Neural-network predictions for possibly hypothetical materials.

Calculations on the IrTe2/Bi2Se3 monolayer junction with ML-r²SCAN+rVV10 with HSE06 band edges (remark: this method failed a lab check) yield an electron barrier height of -0.40 eV. With ML-r²SCAN+rVV10 with HSE06 band edges, we obtain for the TiN(110)/WS2 monolayer junction (remark: this method failed a lab check) an electron barrier height of 0.32 eV. With ML-r²SCAN+rVV10 with HSE06 band edges, we obtain for the Bi(0001)/GaSe monolayer junction (remark: this method failed a lab check) an electron barrier height of 0.64 eV. With ML-r²SCAN+rVV10 with HSE06 band edges, we obtain for the AuAl2(111)/PdSe2 monolayer junction (remark: this method failed a lab check) an electron barrier height of 0.93 eV. Calculations on the IrO2(110)/MoTe2 monolayer junction with ML-r²SCAN+rVV10 with HSE06 band edges (remark: this method failed a lab check) yield an electron barrier height of 1.27 eV. Calculations on monolayer GaTe on Ta(110) with ML-r²SCAN+rVV10 with HSE06 band edges (remark: this method failed a lab check) yield an electron barrier height of 0.71 eV. With ML-r²SCAN+rVV10 with HSE06 band edges, we obtain for the Cu3Au(111)/BiOI monolayer junction (remark: this method failed a lab check) an electron barrier height of -0.45 eV. With ML-r²SCAN+rVV10 with HSE06 band edges, we obtain for the Y(0001)/MoSSe monolayer (S side down) junction (remark: this method failed a lab check) an electron barrier height of 0.57 eV. With ML-r²SCAN+rVV10 with HSE06 band edges, we obtain for monolayer Bi2Se3 on Td-WTe2 (remark: this method failed a lab check) an electron barrier height of -0.51 eV. With ML-r²SCAN+rVV10 with HSE06 band edges, we obtain for monolayer TiS3 on Ni(110) (remark: this method failed a lab check) an electron barrier height of 0.24 eV. With ML-r²SCAN+rVV10 with HSE06 band edges, we obtain for monolayer SnSe on Au(100) (remark: this method failed a lab check) an electron barrier height of 0.85 eV. Calculations on monolayer HfS2 on Ta2Se with ML-r²SCAN+rVV10 with HSE06 band edges (remark: this method failed a lab check) yield an electron barrier height of 0.23 eV.